Machine-learning estimates, not calculations

Compound & Functional & Ideal work of separation (W$_{sep}$) [J/m²] \\
\hline
film of Ti(0001) on Nb$_{5}$Si$_{3}$(101) & ML-r2SCAN+rVV10 & 4.52 \\
film of VB$_{2}$(10$\bar{1}$2) on CoGa$_{3}$(001) & ML-r2SCAN+rVV10 & 4.14 \\